Values estimated by a neural network for possibly hypothetical materials (not simulated directly):

ML-DFT (r2SCAN) run on Sc4AgGaC2 (P63/mmc) finished: interband part of Im ε(ω) at a photon energy of 5 eV = 6.7
ML-DFT (r2SCAN) run on MgHf2Au6 (P-4) finished: interband part of Im ε(ω) at a photon energy of 5 eV = 9
ML-DFT (r2SCAN) run on Al5Si3SnAu (Amm2) finished: interband part of Im ε(ω) at a photon energy of 5 eV = 8.2
ML-DFT (r2SCAN) run on CePu4Al3 (P4/mbm) finished: interband part of Im ε(ω) at a photon energy of 5 eV = 7.4
ML-r2SCAN+rVV10 run on Sc3In3ZrTe8 (P3m1) finished: interband part of Im ε(ω) at a photon energy of 5 eV = 9
ML-DFT (r2SCAN) run on Sc5AuZn4 (P4/mmm) finished: interband part of Im ε(ω) at a photon energy of 5 eV = 7.7
ML-DFT (r2SCAN) run on La9Zn4Fe2Pd3 (Cmmm) finished: interband part of Im ε(ω) at a photon energy of 5 eV = 6.5
ML-DFT (r2SCAN) run on CuNi8Ge2Rh4Au9 (Ima2) finished: interband part of Im ε(ω) at a photon energy of 5 eV = 6.7
ML-DFT (r2SCAN) run on EuMnSb (P6_3/mmc) finished: interband part of Im ε(ω) at a photon energy of 5 eV = 7.9
ML-DFT (r2SCAN) run on Y3Zn (P4/mmm) finished: interband part of Im ε(ω) at a photon energy of 5 eV = 4.6
ML-DFT (r2SCAN) run on BaSr2Si9Mo3 (R-3m) finished: interband part of Im ε(ω) at a photon energy of 5 eV = 11
ML-DFT (r2SCAN) run on NiAlGe2 (I4/mmm) finished: interband part of Im ε(ω) at a photon energy of 5 eV = 10
ML-DFT (r2SCAN) run on Ce9Dy3AlSi3 (R3) finished: interband part of Im ε(ω) at a photon energy of 5 eV = 6.6
ML-DFT (r2SCAN) run on Mg3Sr12Bi (P4/mmm) finished: interband part of Im ε(ω) at a photon energy of 5 eV = 2.1
ML-DFT (r2SCAN) run on Sr2Au4In3Bi (P-4m2) finished: interband part of Im ε(ω) at a photon energy of 5 eV = 5.4
ML-DFT (r2SCAN) run on TiCuBi3Rh (C2/m) finished: interband part of Im ε(ω) at a photon energy of 5 eV = 7.7
ML-DFT (r2SCAN) run on V5Zn2AgRu8W (Amm2) finished: interband part of Im ε(ω) at a photon energy of 5 eV = 10
ML-DFT (r2SCAN) run on Sr3Au7Sb2 (P2/m) finished: interband part of Im ε(ω) at a photon energy of 5 eV = 5.3
ML-DFT (r2SCAN) run on Ti3MoB4 (Amm2) finished: interband part of Im ε(ω) at a photon energy of 5 eV = 11
ML-DFT (r2SCAN) run on Zn8CuAg2Ge4Pt15 (P4/mmm) finished: interband part of Im ε(ω) at a photon energy of 5 eV = 7.0
ML-DFT (r2SCAN) run on Y4Pd3Ga (Pmm2) finished: interband part of Im ε(ω) at a photon energy of 5 eV = 6.6
ML-DFT (r2SCAN) run on Zr2Pd3Hg (P4mm) finished: interband part of Im ε(ω) at a photon energy of 5 eV = 12
ML-DFT (r2SCAN) run on La2Pd2In (Cmmm) finished: interband part of Im ε(ω) at a photon energy of 5 eV = 7.4
ML-r2SCAN+rVV10 run on SiBaAs (Pmm2) finished: interband part of Im ε(ω) at a photon energy of 5 eV = 8.2
ML-DFT (r2SCAN) run on K5(CN2)3 (Im-3m) finished: interband part of Im ε(ω) at a photon energy of 5 eV = 0.9
ML-DFT (r2SCAN) run on Ni2MnZn6 (C2/m) finished: interband part of Im ε(ω) at a photon energy of 5 eV = 7.3
ML-DFT (r2SCAN) run on Sr4Al12Zn5Pd3 (P6322) finished: interband part of Im ε(ω) at a photon energy of 5 eV = 5.1
ML-DFT (r2SCAN) run on BaRu4B4 (P4_2/n) finished: interband part of Im ε(ω) at a photon energy of 5 eV = 9
ML-DFT (r2SCAN) run on Zn2In2NiGe3 (Cm) finished: interband part of Im ε(ω) at a photon energy of 5 eV = 6.1
ML-DFT (r2SCAN) run on CaMgScGaBi2 (I4/mmm) finished: interband part of Im ε(ω) at a photon energy of 5 eV = 7.9
ML-DFT (r2SCAN) run on Mo2WCr (F-43m) finished: interband part of Im ε(ω) at a photon energy of 5 eV = 20
ML-DFT (r2SCAN) run on Y2ZnCu3Ge4 (P-4m2) finished: interband part of Im ε(ω) at a photon energy of 5 eV = 9